A fitted model's guesses for known or invented materials (not simulated directly).

Calculations on As8Se15S5 (space group I-4m2) with ML-r²SCAN and r²SCAN+rVV10 yield a high-frequency dielectric constant of 6.19.
With ML-r²SCAN+rVV10, we obtain for amorphous 48.8ZrO2-16.3Lu2O3-18.6HfO2-16.3TiO2 (mol%) (remark: a learned potential made the glass) a formation energy E_f of -3.67 eV atom⁻¹.
With ML-RPBE, we obtain for CrSnY(101) (space group Pnma, orthorhombic) a DFT-RPBE adsorption energy E_ads of H of -0.83 eV.
Calculations on a neutral niobium vacancy defect in NbO6ScSn (space group P4_2nm, tetragonal) (Nb-rich) with ML-r2SCAN meta-GGA yield a formation energy E_f of 16.32 eV.